Estimates, from a fitted model

ML-estimated shear modulus [GPa]
Fe0.88Co0.12Pt, 80
BC3N4Ti3, 120
CaLa6O11Rb2, 42
BaDy2Ga2O7, 69
BaF3Zr, 34
V0.97Ga0.03, 45
Ti3Si0.2Sn0.8C2, 120
K2O5SiZn2, 31
Lu0.9Y0.1, 28
AgCl4Ga, 5.5
cubic Al2Fe3Se12Si3 (Ia-3d, #230), 24
CaK, 2.9
CMgTa2, 100
Si0.04Al0.76Co6.32W0.88, 100
BiOCl0.2Br0.8, 24
MoO, 100
Cd0.12Mg1.88Si0.44Sn0.55Bi0.01, 36
AlCeRh4, 63
BFe4Gd, 76
Ba4F6S, 26
tetragonal Al2In2O7Sr (I4/mmm, #139), 63
Cr2C, 140
AlCr2W, 130
BIn3P4, 42